1. (Cs,Pm)Ox-inserted amorphous SiO2/HfO2 (inserted cations: 50% Cs, 50% Pm): ML-r2SCAN meta-GGA (remark: a learned potential made the glass; this method failed a lab check; the HfO2 is largely crystalline) threshold shift -1.25 V
2. SiO2/HfO2 (amorphous, dipole layer: Th oxide): ML-r2SCAN meta-GGA (remark: a learned potential made the glass; this method failed a lab check; the HfO2 is largely crystalline) threshold shift -0.41 V
3. (Nb,P)Ox-inserted amorphous SiO2/HfO2 (inserted cations: 50% Nb, 50% P): ML-r2SCAN meta-GGA (remark: a learned potential made the glass; this method failed a lab check; the HfO2 is largely crystalline) threshold shift -0.38 V
4. (Eu,Nb)Ox-inserted amorphous SiO2/HfO2 (inserted cations: 75% Eu, 25% Nb): ML-r2SCAN meta-GGA (remark: a learned potential made the glass; this method failed a lab check; the HfO2 is largely crystalline) threshold shift -0.31 V
5. (Po,Ba)Ox-inserted amorphous SiO2/HfO2 (inserted cations: 75% Po, 25% Ba): ML-r2SCAN meta-GGA (remark: a learned potential made the glass; this method failed a lab check; the HfO2 is largely crystalline) threshold shift -1.05 V
6. (Zr,Pm)Ox-inserted amorphous SiO2/HfO2 (inserted cations: 75% Zr, 25% Pm): ML-r2SCAN meta-GGA (remark: a learned potential made the glass; this method failed a lab check; the HfO2 is largely crystalline) threshold shift -0.21 V
7. amorphous SiO2/HfO2 stack with an oxide layer whose cations are 50% germanium and 50% calcium at a combined areal density of 10.9×10¹⁴ cm⁻²: ML-r2SCAN meta-GGA (remark: a learned potential made the glass; this method failed a lab check; the HfO2 is largely crystalline) threshold shift -0.47 V
8. (Be,Ga)Ox-inserted amorphous SiO2/HfO2 (inserted cations: 50% Be, 50% Ga): ML-r2SCAN meta-GGA (remark: a learned potential made the glass; this method failed a lab check; the HfO2 is largely crystalline) threshold shift 0.13 V
9. amorphous SiO2/HfO2 with an oxide layer of Th, at 10.9×10¹⁴ cations/cm²: ML-r2SCAN meta-GGA (remark: a learned potential made the glass; this method failed a lab check; the HfO2 is largely crystalline) threshold shift -0.41 V
10. (Li,Mo)Ox-inserted amorphous SiO2/HfO2 (inserted cations: 75% Li, 25% Mo): ML-r2SCAN meta-GGA (remark: a learned potential made the glass; this method failed a lab check; the HfO2 is largely crystalline) threshold shift -0.87 V
11. (Ca,Tl)Ox-inserted amorphous SiO2/HfO2 (inserted cations: 75% Ca, 25% Tl): ML-r2SCAN meta-GGA (remark: a learned potential made the glass; this method failed a lab check; the HfO2 is largely crystalline) threshold shift -0.97 V
12. (Sr,Ti)Ox-inserted amorphous SiO2/HfO2 (inserted cations: 75% Sr, 25% Ti): ML-r2SCAN meta-GGA (remark: a learned potential made the glass; this method failed a lab check; the HfO2 is largely crystalline) threshold shift -0.92 V